Estimates for ideal, clean interfaces

At the estimated r²SCAN+rVV10 level, CuAu-type NbIr(100)/SnSe(010) [Cmcm] (remark: this method failed a lab check: work of separation) shows an ideal work of separation of 2.4 J m⁻².
At the estimated r²SCAN+rVV10 level, cubic Nb₃Pt(111)/hexagonal NbSe₂(0001) shows an ideal work of separation of 2.5 J m⁻².
According to estimated r²SCAN+rVV10, P63/mmc Mg(0001) on R-3c Cr2O3(01-12) (remark: this method failed a lab check: work of separation) has an ideal work of separation of 1.9 J m⁻².
At the estimated r²SCAN+rVV10 level, I-42m V3S(110) on P63/mmc Mo2GaC(0001) shows an ideal work of separation of 4.2 J m⁻².
At the estimated r²SCAN+rVV10 level, NiAl(110) on top of Ga₂O₃(100) (β-gallia structure) (remark: this method failed a lab check: a work of adhesion's change between two substrates) shows an ideal work of separation of 1 J m⁻².
At the estimated r²SCAN+rVV10 level, tetragonal NbAs(001)/rhombohedral CdCN₂(112̄0) (remark: this method failed a lab check: work of separation) shows an ideal work of separation of 2.3 J m⁻².
At the estimated r²SCAN+rVV10 level, Pm-3m TbHg(100) on Fd-3m LaRu2(100) shows an ideal work of separation of 3.4 J m⁻².
At the estimated r²SCAN+rVV10 level, P63/mmc Cr2AlC(10-10) on Cmcm KCuO2(110) (remark: this method failed a lab check: work of separation) shows an ideal work of separation of 1.3 J m⁻².
According to estimated r²SCAN+rVV10, orthorhombic LaAsTe(101)/β-BiF₃(010) has an ideal work of separation of 0.8 J m⁻².
According to estimated r²SCAN+rVV10, B1 LiF(100)/rhombohedral InSe(0001) has an ideal work of separation of 0.2 J m⁻².
At the estimated r²SCAN+rVV10 level, rhombohedral KNdS₂(101̄4)/cubic NaBr(100) shows an ideal work of separation of 0.6 J m⁻².
At the estimated r²SCAN+rVV10 level, Pm-3n Mo3Si(100) on Pnma Co2Si(001) shows an ideal work of separation of 4.3 J m⁻².